Estimates for ideal, clean interfaces

cubic LaZn(110)/cubic NiAl(110) / estimated r2SCAN+rVV10 / separation work 2.34 J m-2